Estimated by a model fitted to DFT

cubic YPt3 (100)/tetragonal ZnGa2Se4 (001) interface
functional: estimated r2SCAN+rVV10
remark: this method failed a lab check: work of separation
work of separation: 2.06 J/m²

cubic ScAl3 (110)/orthorhombic PdSi (101) interface
functional: estimated r2SCAN+rVV10
work of separation: 2.74 J/m²

cubic LaNi2 (111)/cubic Xe (100) interface
functional: estimated r2SCAN+rVV10
remark: this method failed a lab check: work of separation
work of separation: 0.17 J/m²

tetragonal YB4 (110)/tetragonal PrOCl (001) interface
functional: estimated r2SCAN+rVV10
remark: this method failed a lab check: work of separation
work of separation: 0.74 J/m²

chalcopyrite-type CuPN2 (101)/hexagonal SrCuAs (10-10) interface
functional: estimated r2SCAN+rVV10
work of separation: 2.36 J/m²

NaCl-type ThGe (100)/tetragonal PtS (101) interface
functional: estimated r2SCAN+rVV10
remark: this method failed a lab check: work of separation
work of separation: 1.98 J/m²

Pm-3m Ca3SnO(100) on Fm-3m Mg2Si(110)
functional: estimated r2SCAN+rVV10
work of separation: 0.96 J/m²

tetragonal Zr3Te (100)/hexagonal NbN (10-10) interface
functional: estimated r2SCAN+rVV10
work of separation: 2.8 J/m²